Values estimated by a neural network for known or invented materials:

Compound; Space group; Method; Result
As₈Mg₃Si₂Sr₅; Cmm2; ML-r2SCAN+rVV10, quasi-harmonic to first order; mean linear thermal expansion at 300 K by r2SCAN 12.4 10⁻⁶/K
BaB2C16; Cmmm; ML-r2SCAN, quasi-harmonic to first order; mean linear thermal expansion at 300 K by r2SCAN 2.7 10⁻⁶/K
AlBMgO₂₄Si₁₀; P1; ML-r2SCAN, quasi-harmonic to first order; mean linear thermal expansion at 300 K by r2SCAN 4.1 10⁻⁶/K
Tl2CdPdF6; Fm-3m; ML-r2SCAN, quasi-harmonic to first order; mean linear thermal expansion at 300 K by r2SCAN 16.1 10⁻⁶/K
Sr2ZrTi2O8; P-1; ML-r2SCAN meta-GGA; mean linear thermal expansion at 300 K 7.7 ppm/K
HfMg₁₄Sn; Amm2; ML-r2SCAN, quasi-harmonic to first order; mean linear thermal expansion at 300 K by r2SCAN 19.1 10⁻⁶/K
Zr6AlN4; Cmcm; ML-r2SCAN, quasi-harmonic to first order; mean linear thermal expansion at 300 K by r2SCAN 6.8 10⁻⁶/K
CTa₃V₃; I4₁/amd; ML-r2SCAN, quasi-harmonic to first order; mean linear thermal expansion at 300 K by r2SCAN 5.6 10⁻⁶/K
In₁₆Sb₁₅Te; I4̄3m; ML-r2SCAN, quasi-harmonic to first order; mean linear thermal expansion at 300 K by r2SCAN 6.2 10⁻⁶/K
Mn₇NiSi₁₆; Fm3̄m; ML-r2SCAN, quasi-harmonic to first order; mean linear thermal expansion at 300 K by r2SCAN 8.5 10⁻⁶/K
Ni₄Sc₂Si₆Zr₃; I4̄m2; ML-r2SCAN meta-GGA; mean linear thermal expansion at 300 K 8.8 ppm/K
MgSc₂Se₄; Fd3̄m; ML-r2SCAN+rVV10, quasi-harmonic to first order; mean linear thermal expansion at 300 K by r2SCAN 7.7 10⁻⁶/K
MnGe; P213; ML-r2SCAN meta-GGA; mean linear thermal expansion at 300 K 27.0 ppm/K
Lu₄Nb₃O₁₆Ta; P2; ML-r2SCAN, quasi-harmonic to first order; mean linear thermal expansion at 300 K by r2SCAN 7.1 10⁻⁶/K
Pd₄S₄Zr; I4̄2m; ML-r2SCAN meta-GGA; mean linear thermal expansion at 300 K 8.1 ppm/K
As₄BGa₃; P4̄3m; ML-r2SCAN meta-GGA; mean linear thermal expansion at 300 K 6.2 ppm/K